| crystal | symmetry | functional | ε_2 at 633 nm |
|---|---|---|---|
| W2Te5Rh2 | P-1 | ML-r²SCAN | 15 |
| Mg4PtLa | C2/c | ML-r²SCAN | 17 |
| Zr2Fe17 | P63/mmc | ML-r²SCAN | 24 |
| Y2Ni3AgGe4 | P-4m2 | ML-r²SCAN | 13 |